Note: every value here is a machine-learned estimate of the named method's result; none was calculated or measured. Some random noise has been added.

The estimated DFT-HSE06 prediction for the cluster binding energy (isolated neutral vacancy and dopants minus the neutral cluster) of a cluster of two P and two B substituted next to a vacancy in germanium is 2.9 eV.
In this work, the relaxed separation work (lower of the values for leaving the impurity on the film or on the substrate) for the Mg(0001)/LiF(110) boundary decorated with 1/3 ML of Cl (remark: this method failed a lab check: a work of adhesion's change between two substrates) at the estimated r2SCAN+rVV10 level is about 0.6 J/m^2.
The estimated DFT-r2SCAN number for the bulk-to-interface transfer energy (dopant energy at the best interface site minus that in the semiconductor) of the P_Ge substitutional defect at the Nb/Ge(001) interface (remark: an idealized interface) is -2.0 eV.
Here the relaxed work of adhesion for In(101) bonded to Al-terminated AlB2(0001) with 4.3 atoms of N per square nanometre in between (remark: this method has passed no lab check, and failed one on pairs that react) is given by estimated r2SCAN+rVV10 as 0.66 J/m^2.
For a single Nb interstitial sitting between the LaRh3 film and the Si(111) surface (remark: an idealized interface), the estimated DFT-r2SCAN segregation energy (negative when the best interface site is more stable than a site inside the semiconductor) is -2.4 eV.
The energy of segregation (dopant at the optimal interface site minus dopant in the semiconductor) that estimated DFT-r2SCAN assigns to the Cr_i defect placed at the ScSi-on-Si(111) interface (remark: an idealized interface) is about -2.1 eV.
Note on the TaSi2/Ge(111) heterointerface hosting interstitial Co (remark: an idealized interface): bulk-to-interface segregation energy with estimated DFT-r2SCAN is -2.83 eV.
Using estimated DFT-HSE06, we find that the binding energy Eb for neutral defects (isolated defects minus complex) for Ca_W-Te_Se in 2H-tungsten(IV) selenide is 0.0 eV.
The estimated DFT-HSE06 binding energy (positive if they attract) (between neutral defects) for the Cu–Sc complex (Cu_Cd–Sc_i) in cubic cadmium telluride is 1.9 eV.
Based on estimated DFT-r2SCAN, the segregation energy (best interface site versus semiconductor bulk, negative values favour pile-up) for Be on a host lattice site at the interface of Sc3Si5 (AlB2 type with ordered vacancies) on Ge(001) (remark: an idealized interface) is estimated at -1.0 eV.
Based on estimated DFT-HSE06, the pair binding energy for neutral defects (isolated defects minus complex) for a Mn–Au defect pair (Mn_Ge–Auᵢ) in Ge (germanium) is estimated at 1.85 eV.
In the case of Na at an interstitial site in the interfacial region of CoSi2 (fluorite type)/Ge(111) (remark: an idealized interface), the dopant segregation energy (positive if the dopant prefers the semiconductor interior to every interface site) from estimated DFT-r2SCAN is -0.5 eV.
Method: estimated DFT-r2SCAN; property: segregation energy per dopant atom; structure: an extra Ni atom between lattice sites at the interface of SiGe3(001) with an overlayer of Y0.9Hf0.1O1.55 (remark: an idealized interface; a learned potential made the glass); value: -0.1 eV.
When the Er5Si3 (Mn5Si3 type)/Si(111) interface with B occupying one Si site (remark: an idealized interface) is treated with estimated DFT-r2SCAN, the dopant segregation energy (best interface site relative to the semiconductor interior, negative if the interface is preferred) is about -0.72 eV.
The entry for a layer of Cd(0001) on a substrate of NiGe(111) with S at 0.91 monolayer coverage sandwiched between them (remark: not checked against measurements) records the estimated DFT-r2SCAN interfacial work of separation as 0.7 J/m^2.
